Predictions of a model fitted to DFT for possibly hypothetical materials (not simulated directly).

ML-r2SCAN+D3 gives glassy Sb51As49 (remark: a learned potential made the glass) a formation energy of 0.0 eV/atom.